ML-DFT (r2SCAN) gives dilute-limit Cr incorporation in fcc platinum a heat of solution with respect to the pure elemental solute of -1.54 eV. ML-DFT (r2SCAN) predicts that V3Bi on amorphous ZrO2 with 7 O/nm² between them (remark: a learned potential made the glass) has a work of separation with slabs frozen at the interface geometry of 2.38 J m-2. an ML model of a dielectric-dependent hybrid with spin–orbit coupling predicts that LaAl0.75Lu0.25O3/LaScO3, strained to La0.5Bi0.5ScO3 (001) (remark: this method failed a lab check) has an electron barrier from LaAl0.75Lu0.25O3 into LaScO3 of 0.07 eV. ML-DFT (r2SCAN) gives GaCsO2 (R-3m, No. 166) an ε_elec from r2SCAN of 3.70. ML-hybrid DFT (HSE06) gives Tl3CoSnF10 (C2/c) a predicted electronic band gap of 2.81 eV. ML-DFT (r2SCAN) gives Cs2CdV2O6Cl2 (Cm) a conduction-band effective mass of 10.0 m₀. ML-hybrid DFT (HSE06) gives CdCs2Cl3F (Immm, No. 71) a ΔEf of -2.02 eV per atom. ML-r2SCAN+rVV10 gives the Mg2SiO4(100)/Co2B(101) interface (remark: this method failed a lab check) a work of separation of 1.71 J m-2. ML-r2SCAN+rVV10 with HSE06 band edges predicts that a film of RuSi(100) on LaLuO3(100) has a hole barrier from RuSi into LaLuO3 of 2.99 eV. ML-r2SCAN+rVV10 gives CdCu2SiTeS3 (Cm, No. 8) an average lattice thermal conductivity κL at 300 K without isotope scattering (Boltzmann transport equation, r2SCAN) of 3.3 W/m-K. ML-r2SCAN+rVV10 gives amorphous HfO2-ZnO (molar ratio 82:18) (remark: a learned potential made the glass) a Young's modulus of 142 GPa. ML-r2SCAN+rVV10 predicts that the (101) surface of K2TiO3 (Pnma) has an ionization energy of 3.90 eV. ML-DFT (r2SCAN) predicts that Rh5Ni2CoIn6V2 (P4mm, No. 99) has a plasma frequency ωp of 2.67 eV. ML-DFT (r2SCAN) gives La5Ge2Te10S (I4/mmm, No. 139) a ΔEf of -1.37 eV per atom. ML-DFT (r2SCAN) predicts that BiLuSe4 (C2/c, No. 15) (for T = 300 K) has a kL (no isotope scattering) of 1.07 W/m-K. ML-DFT (r2SCAN) predicts that one iridium and one zinc atom with their lattice sites swapped in IrZn (Pnma, No. 62) (charge: 0) has a defect formation energy E_form of a closely spaced antisite pair of 0.79 eV.